ML-r2SCAN meta-GGA predicts that Ca3La4Zr2CdSe14 in C2 has an electron effective mass m* of 1.03 m_e.

ML-RPBE gives an orthorhombic Mn2NiCu(130) slab in Cmcm an E_ads(C) from RPBE of 2.00 eV.

ML-r2SCAN meta-GGA predicts that ScZrN2 in R-3m has an intraband plasma frequency of 6.50 eV.

ML-r2SCAN with HSE06 band edges predicts that Pd2B on Si(111) (remark: this method failed a lab check) has a Schottky barrier to the conduction band of 0.61 eV.

ML-r2SCAN meta-GGA predicts that vanadium dissolved at low concentration in cubic Ir in Fm-3m has a heat of solution with respect to the pure elemental solute of -2.01 eV.

ML-HSE06 hybrid DFT gives a monoclinic LiYbBO3(100) slab in P21/c (from the bulk band edges) a valence band maximum below the vacuum level of 3.07 eV.

ML-r2SCAN meta-GGA predicts that orthorhombic Ti3CPb in Cmcm has an intraband plasma energy at the r2SCAN level of 3.09 eV.

an ML model of a dielectric-dependent hybrid+SOC gives the interface of KTaO3 with LaxY1−xLuO3 (x = 0.5), coherently strained to (001)-oriented Ba0.5Pb0.5TiO3 (remark: this method failed a lab check) a valence band offset (KTaO3 relative to La0.5Y0.5LuO3) of -0.59 eV.